Estimates for ideal, clean interfaces

Compound & Method & Remark & Result \\
\hline
tetragonal ZnGa2Se4(100) grown on trigonal BaSb2O6(10-12) & surrogate r2SCAN+rVV10 & - & separation work 0.69 J/m² \\
P21/c Bi2O3(010) on P42/mnm TiO2(100) & surrogate r2SCAN+rVV10 & - & separation work 0.5 J/m² \\
trigonal SrZn2P2(10-11) grown on orthorhombic YCuS2(100) & surrogate r2SCAN+rVV10 & - & separation work 0.53 J/m² \\
Sr(001)/HfN(110) stack & surrogate r2SCAN+rVV10 & this method has passed no lab check, and failed one on pairs that react & ideal work of separation (W_sep) 2.22 J/m² \\
L12 CuAu3(111) grown on monoclinic Pt3Si(11-1) & surrogate r2SCAN+rVV10 & - & separation work 2.76 J/m² \\
Fm-3m KF(100) on Pbcn Rh2O3(100) & surrogate r2SCAN+rVV10 & - & separation work 1.39 J/m² \\
hexagonal Ti5Si3(10-10) grown on rhombohedral InF3(10-14) & surrogate r2SCAN+rVV10 & this method failed a lab check: work of separation & separation work 3.39 J/m² \\
tetragonal MgF2(100) grown on scheelite-type HfGeO4(001) & surrogate r2SCAN+rVV10 & - & separation work 0.92 J/m² \\